Values estimated by a neural network for materials that may not exist.

When monoclinic W3Ni4Pt2(10-1) surface (P2_1/m, No. 11) is calculated with ML-r²SCAN, the surface energy is 2.69 J/m^2.
We ran ML-r²SCAN on hexagonal Au2Ga2Sn(10-11) surface (P6_3/mmc, No. 194) and found that its surface energy is 0.75 J/m^2.
When the (331) surface of Ca2CrH6 (Fm-3m) is calculated with ML-r²SCAN, the surface energy is 0.70 J/m^2.
We ran ML-r²SCAN on tetragonal AgZn2TlSe4(103) surface (I-4, No. 82) and found that its surface energy is 0.41 J/m^2.